Estimates, from a fitted model

# ML-estimated Debye temperature [K]; ML-estimated enthalpy of formation [eV atom⁻¹]; ML-estimated heat conductivity [W m⁻¹ K⁻¹]; ML-estimated highest phonon frequency [wavenumbers]; ML-estimated Young's modulus E [GPa]
BBi, 290 0.45 83 533 127
Nb0.99Ru1.01, 320 -0.22 24.2 173 167
Ba2MnO6Y, 460 -2.96 3.12 743 194
MnBi3Ir, 110 -0.08 4.36 181 37.6
Ag2CeMg (Fm-3m), 180 -0.22 15.9 206 54
Fe3O2Sr, 370 -1.36 4.77 460 139
Sm4FeInS9, 270 -1.81 1.05 374 74
AuMo2Sb, 260 -0.02 18.4 250 162
CeAl2Rh3, 400 -0.97 23.3 373 200
B2CeLi2Sn, 380 -0.50 3.91 738 119
Co4P2As, 430 -0.48 6.2 437 227
LiO6Ti2V, 580 -3.01 3.86 781 181
AsCCsO, 140 -0.77 1.34 1921 16.4
Ho2NbSe7Ti (Fd-3m), 240 -1.50 0.69 277 81
Pr3Sb5Yb, 220 -1.16 7.1 183 86